Machine-learning estimates, not calculations

formula & theory & remark & work of separation W$_{sep}$ [J/m2] \\
\hline
hexagonal YGa$_{2}$(10$\bar{1}$1) deposited on orthorhombic RuSb$_{2}$(010) & estimated r²SCAN+rVV10 & this method failed a lab check: work of separation & 1.61 \\
rhombohedral Ca$_{2}$PI(0001) deposited on cubic KCl(100) & estimated r²SCAN+rVV10 & - & 0.14 \\
Fm-3m Rb2Se(111) on Fm-3m CaSe(100) & estimated r²SCAN+rVV10 & - & 0.22 \\
rhombohedral B$_{13}$C$_{2}$(0001) deposited on monoclinic MoO$_{2}$(100) & estimated r²SCAN+rVV10 & - & 3.34 \\
P4132 Mo3Al2C(100) on Pm-3n V3Sn(100) & estimated r²SCAN+rVV10 & - & 4.87 \\
hexagonal Ru(10$\bar{1}$0) deposited on fcc Ag(111) & estimated r²SCAN+rVV10 & - & 3.07 \\
hexagonal PdTe(0001) deposited on Td-WTe$_{2}$(001) & estimated r²SCAN+rVV10 & - & 0.88 \\
hexagonal Pm(0001) deposited on tetragonal Ni$_{2}$B(211) & estimated r²SCAN+rVV10 & - & 3.72 \\
Fe(110) coating on MgB$_{2}$(10$\bar{1}$1) (aluminium diboride structure) & estimated r²SCAN+rVV10 & this method has passed no lab check, and failed one on pairs that react & 4.01 \\
cubic SrTl(110) deposited on cubic SrTiO$_{3}$(100) & estimated r²SCAN+rVV10 & this method failed a lab check: work of separation & 1.64 \\
R-3m Al4C3(0001) on Pnma SrCaSn(001) & estimated r²SCAN+rVV10 & - & 0.78 \\
orthorhombic CoB(210) deposited on orthorhombic CaAg(001) & estimated r²SCAN+rVV10 & - & 2.44 \\
tetragonal InGaSb$_{2}$(100) [zincblende (110)] deposited on cubic KMgF$_{3}$(110) & estimated r²SCAN+rVV10 & - & 0.41 \\
trigonal Ti$_{3}$O(0001) deposited on tetragonal CrO$_{2}$(101) & estimated r²SCAN+rVV10 & - & 5.47 \\
rock-salt HgPo(100) deposited on NaCl-type ThGe(100) & estimated r²SCAN+rVV10 & - & 1.4 \\
1T-PdTe$_{2}$(0001) deposited on hexagonal Ni$_{3}$N(11$\bar{2}$1) & estimated r²SCAN+rVV10 & - & 1.95 \\